Machine-learning estimates, not calculations

ML-estimated HSE06 hybrid DFT gives P on Hf's site next to Te on O's site in monoclinic HfO2 (P21/c) a binding energy (> 0 is attractive) for (P_Hf–Te_O)[-] from P_Hf[-] + Te_O[0] of 1.81 eV.
ML-estimated HSE06 hybrid DFT predicts that La on Al's site next to interstitial Li in α-Al2O3 (R-3c) has a binding energy (> 0 is attractive) for (La_Al–Li_i)[+] from La_Al[0] + Li_i[+] of 0.21 eV.